Estimated by a model fitted to DFT

{"formula": "NbGa₃(101)/palladium monosilicide (011) stack", "xc": "estimated r2SCAN+rVV10", "work of separation [J/m²]": 2.48}
{"formula": "P-3m1 Sb2Te(0001) on R-3m Ba3As2O8(0001)", "xc": "estimated r2SCAN+rVV10", "remark": "this method failed a lab check: work of separation", "work of separation [J/m²]": 0.22}
{"formula": "cadmium(0001) on a molybdenum dioxide (100) substrate", "xc": "estimated r2SCAN+rVV10", "remark": "this method has passed no lab check, and failed one on pairs that react", "work of separation [J/m²]": 0.74}
{"formula": "Pnma Co2Si(100) on P-3m1 PtTe2(0001)", "xc": "estimated r2SCAN+rVV10", "work of separation [J/m²]": 2.23}
{"formula": "Bi₂Te₂Se(0001)/indium arsenide (110) stack", "xc": "estimated r2SCAN+rVV10", "work of separation [J/m²]": 0.22}
{"formula": "SrGa₄(101)/indium phosphide (110) stack", "xc": "estimated r2SCAN+rVV10", "remark": "this method failed a lab check: work of separation", "work of separation [J/m²]": 1.16}
{"formula": "indium fluoride (0001)/calcium metaantimonate (112̄0) stack", "xc": "estimated r2SCAN+rVV10", "work of separation [J/m²]": 1.2}
{"formula": "diplatinum silicide (100)/strontium pyroniobate (010) stack", "xc": "estimated r2SCAN+rVV10", "remark": "this method failed a lab check: work of separation", "work of separation [J/m²]": 0.97}
{"formula": "Ag₂BaS₂(0001)/barium ditelluride (100) stack", "xc": "estimated r2SCAN+rVV10", "work of separation [J/m²]": 0.62}
{"formula": "CuAu(001)/dicalcium germanide (001) stack", "xc": "estimated r2SCAN+rVV10", "remark": "this method failed a lab check: work of separation", "work of separation [J/m²]": 2.29}
{"formula": "molybdenum(100)/tantalum dioxide (110) stack", "xc": "estimated r2SCAN+rVV10", "work of separation [J/m²]": 2.57}
{"formula": "yttrium hexaboride (110)/bismuth ruthenate (110) stack", "xc": "estimated r2SCAN+rVV10", "work of separation [J/m²]": 2.65}
{"formula": "VTc(111)/TiRu(100) stack", "xc": "estimated r2SCAN+rVV10", "work of separation [J/m²]": 4.86}
{"formula": "CuPd(110) on a lithium phosphate (010) substrate", "xc": "estimated r2SCAN+rVV10", "remark": "this method failed a lab check: a work of adhesion's change between two substrates", "work of separation [J/m²]": 0.8}
{"formula": "CuBSe₂(103)/tantalum pentoxide (111) stack", "xc": "estimated r2SCAN+rVV10", "work of separation [J/m²]": 0.56}
{"formula": "Pnma MoGe2(001) on P-3m1 Ag2F(01-11)", "xc": "estimated r2SCAN+rVV10", "work of separation [J/m²]": 2.29}
{"formula": "copper(I) chloride (110)/MgSe₂(110) stack", "xc": "estimated r2SCAN+rVV10", "work of separation [J/m²]": 0.81}
{"formula": "sodium chloride (110)/Gd₃BiO₃(001) stack", "xc": "estimated r2SCAN+rVV10", "work of separation [J/m²]": 0.62}
{"formula": "rubidium hexachloroplatinate (111)/RbTmO₂(0001) stack", "xc": "estimated r2SCAN+rVV10", "work of separation [J/m²]": 0.5}
{"formula": "SrMg₂As₂(0001)/molybdenum diselenide (0001) stack", "xc": "estimated r2SCAN+rVV10", "work of separation [J/m²]": 0.44}
{"formula": "Pm-3m TmAu(100) on P21/m TaS3(10-1)", "xc": "estimated r2SCAN+rVV10", "work of separation [J/m²]": 2.61}
{"formula": "silver(001) on a lithium gallate (010) substrate", "xc": "estimated r2SCAN+rVV10", "remark": "this method failed a lab check: a work of adhesion's change between two substrates", "work of separation [J/m²]": 0.89}
{"formula": "HoRh(110)/pentamolybdenum trisilicide (110) stack", "xc": "estimated r2SCAN+rVV10", "work of separation [J/m²]": 3.47}
{"formula": "Mo₃Ge(100)/lanthanum borate (101) stack", "xc": "estimated r2SCAN+rVV10", "remark": "this method failed a lab check: work of separation", "work of separation [J/m²]": 1.54}
{"formula": "TmIn₃(110)/β-Co(100) stack", "xc": "estimated r2SCAN+rVV10", "work of separation [J/m²]": 2.6}
{"formula": "P63/mmc Zr(10-10) on R-3m Sr2NI(0001)", "xc": "estimated r2SCAN+rVV10", "remark": "this method failed a lab check: work of separation", "work of separation [J/m²]": 0.69}
{"formula": "tungsten ditelluride (001)/magnesium chloride (0001) stack", "xc": "estimated r2SCAN+rVV10", "remark": "this method failed a lab check: work of separation", "work of separation [J/m²]": 0.2}
{"formula": "P63/mmc Hf(10-10) on Fd-3m Ti2C(111)", "xc": "estimated r2SCAN+rVV10", "work of separation [J/m²]": 4.41}
{"formula": "gallium(111)/rubidium hexachlorostannate (111) stack", "xc": "estimated r2SCAN+rVV10", "remark": "this method failed a lab check: work of separation", "work of separation [J/m²]": 0.48}
{"formula": "YPd₃(110)/zinc gallium telluride (100) stack", "xc": "estimated r2SCAN+rVV10", "remark": "this method failed a lab check: work of separation", "work of separation [J/m²]": 1.8}
{"formula": "PaAs₂(001)/TmIn₃(100) stack", "xc": "estimated r2SCAN+rVV10", "work of separation [J/m²]": 1.47}
{"formula": "diniobium carbide (100)/yttrium hexaboride (110) stack", "xc": "estimated r2SCAN+rVV10", "work of separation [J/m²]": 3.44}